Surrogate-model predictions

estimated r2SCAN+rVV10 run on LaSe (100) on an Y3Ge5 (001) substrate finished: work of separation = 1.29 J/m²
estimated r2SCAN+rVV10 run on Pt (111) on a SrZnO2 (100) substrate (remark: this method failed a lab check: work of separation) finished: work of separation = 1.24 J/m²
estimated r2SCAN+rVV10 run on Ca (111) on an Y2Si2O7 (010) substrate (remark: this method failed a lab check: work of separation) finished: work of separation = 1.15 J/m²
estimated r2SCAN+rVV10 run on Au(111) on Bi2O3(−101) (bismite structure) (remark: this method failed a lab check: a work of adhesion's change between two substrates) finished: work of separation = 0.76 J/m²
estimated r2SCAN+rVV10 run on NiSi2 (111) on an AgScO2 (0001) substrate (remark: this method failed a lab check: work of separation) finished: work of separation = 1.99 J/m²
estimated r2SCAN+rVV10 run on Ba2Nb5O9 (001) on a CsPbF3 (100) substrate (remark: this method failed a lab check: work of separation) finished: work of separation = 1.19 J/m²
estimated r2SCAN+rVV10 run on ScRh3 (100) on a NdSe (100) substrate finished: work of separation = 2.94 J/m²
estimated r2SCAN+rVV10 run on PtIn2 (110) on a CuAlSe2 (110) substrate (remark: this method failed a lab check: work of separation) finished: work of separation = 0.85 J/m²